# Machine-learning estimates for materials that may not exist

| Compound | Symmetry | Functional | Hole effective mass [m₀] |
|---|---|---|---|
| La2Y3Sc3Te6S6 | P-1 | ML-r2SCAN+rVV10 | 0.54 |